Estimates, from a fitted model

For each compound: ML-estimated electrical resistivity [μΩ·cm]; ML-estimated average volume per atom [Å³ per atom]; ML-estimated thermal conductivity [W/(cm K)]; ML-estimated polycrystalline Young's modulus [GPa]
Fe1 O2 Pd1 | 11.2 11.30 0.78 182
Fe4 Sn12 Y1 | 101 20.6 0.08 115
C5 Pd1 Ru1 | 55 11.55 0.26 156
K24Si136 | 81 20.1 0.15 127
Hf10 Sn6 Y1 | 125 22.3 0.074 153
Bi2 Gd1 Zn2 | 102 26.9 0.026 59
Hf3Ge0.8Si0.2 | 138 20.0 0.047 186
Ce1 Co5 Mo1 Ru2 Sb6 | 194 17.57 0.023 163
B4 Ce1 Rh1 Si2 | 69 12.12 0.13 264
CaGaGe3 | 45.5 21.7 0.19 76
Co₀.₉Rh₀.₁ | 8.0 11.46 1.0 216
LaAl1.7Si0.3 [I41/amd] | 80 23.4 0.09 116
Ag₀.₉₁Sb₀.₀₉ | 11.7 17.77 0.63 73
Dy1 Ni2 Pd2 | 17.7 15.59 0.44 151
Ba1 Cu1 Sn1 | 86 29.7 0.053 53
Ti9Fe2Si4C6 | 78 11.90 0.10 298
Cd1 Ge3 La1 [Pbcm, orthorhombic] | 51 22.4 0.16 90
Er2 Ni3 Sb4 [Pnma, orthorhombic] | 71 19.86 0.12 120
DyNb2Fe2Ge3C | 121 14.94 0.056 216
As2 Cr2 Yb1 | 110 18.20 0.08 92
Yb3Ge4 | 104 21.7 0.08 92